ML estimates (not simulated directly):

According to ML-PBEsol, AsBa12Pt5 (C2/m, monoclinic) has a ρ(300 K) of 53 μΩ-cm.
According to ML-r²SCAN, AlDyMgMnZn (Imm2, orthorhombic) has a ρ(300 K) of 53 μΩ-cm.